Al₈Y₂SrC₈ [P2/m] | ML-DFT-r2SCAN | mean linear thermal expansion at 300 K 7 ppm/K
LaYO3 [P21/m] | ML-r2SCAN, quasi-harmonic to first order | mean linear thermal expansion at 300 K by r2SCAN 6 10⁻⁶/K
Os₃Ta [Pm3̄m] | ML-DFT-r2SCAN | mean linear thermal expansion at 300 K 6 ppm/K
BaFeTi₂ [P6₃/mmc] | ML-DFT-r2SCAN | mean linear thermal expansion at 300 K 12 ppm/K